Formula & Method & Remark & Predicted Tauc gap [eV] \\
\hline
amorphous titanium silicon oxynitride (Si/(Ti+Si) = 0.25, N/(N+O) = 0.12) & ML-r2SCAN with HSE06's shift & a learned potential made the glass; this method failed a lab check & 3.71 \\
amorphous Al0.66Ge0.27B0.07O1.635 & ML-r2SCAN with HSE06's shift & a learned potential made the glass; this method failed a lab check & 4.80 \\
amorphous silicon germanium zirconium oxynitride (Ge/(Si+Ge+Zr) = 0.36, Zr/(Si+Ge+Zr) = 0.09, N/(N+O) = 0.56) & ML-r2SCAN with HSE06's shift & a learned potential made the glass; this method failed a lab check & 3.67 \\
amorphous La0.68Zr0.24B0.08O1.62 & ML-r2SCAN with HSE06's shift & a learned potential made the glass; this method failed a lab check & 5.15 \\
amorphous Sn10B90 & ML-r2SCAN with HSE06's shift & a learned potential made the glass; this method failed a lab check & 2.52 \\
amorphous Sc0.48Si0.27B0.18Zr0.07O1.67 & ML-r2SCAN with HSE06's shift & a learned potential made the glass; this method failed a lab check & 5.74 \\
amorphous Sn0.46In0.29Al0.13Zn0.12O1.67 & ML-r2SCAN with HSE06's shift & a learned potential made the glass; this method failed a lab check & 2.37 \\
amorphous Si0.28Te0.06Se0.66 & ML-r2SCAN with HSE06's shift & a learned potential made the glass; this method failed a lab check & 2.04 \\
amorphous Te56Bi36Ga8 oxide & ML-r2SCAN with HSE06's shift & a learned potential made the glass; this method failed a lab check & 3.58 \\
amorphous Zr0.72Si0.23Hf0.05O2 & ML-r2SCAN with HSE06's shift & a learned potential made the glass; this method failed a lab check & 5.28 \\
amorphous Sn0.06Ge0.21Te0.31Se0.42 & ML-r2SCAN with HSE06's shift & a learned potential made the glass; this method failed a lab check & 0.89 \\
amorphous La0.59B0.38Zr0.03O1.515 & ML-r2SCAN with HSE06's shift & a learned potential made the glass; this method failed a lab check & 5.68 \\
amorphous Zr0.75Bi0.15Nb0.1O1.975 & ML-r2SCAN with HSE06's shift & a learned potential made the glass; this method failed a lab check & 4.20 \\
amorphous In67Pb19Hf14 oxynitride with 35% N & ML-r2SCAN with HSE06's shift & a learned potential made the glass; this method failed a lab check & 2.08 \\
amorphous Ta0.69Nb0.21Na0.1O2.3 & ML-r2SCAN with HSE06's shift & a learned potential made the glass; this method failed a lab check & 4.43 \\
amorphous B0.64Al0.24Si0.12O1.56 & ML-r2SCAN with HSE06's shift & a learned potential made the glass; this method failed a lab check & 7.33 \\